Surrogate-model predictions for possibly hypothetical materials.

We ran ML-DFT (r2SCAN) on amorphous Te51Pb35Ge14 oxide (remark: a learned potential made the glass) and found that its static k value is 19.4.

We ran ML-DFT (r2SCAN) on Ta3Ni4Pt2 (space group I4/mmm, #139) and found that its direction-averaged coefficient of linear thermal expansion (CLTE) at 300 K is 8.3 10⁻⁶/K.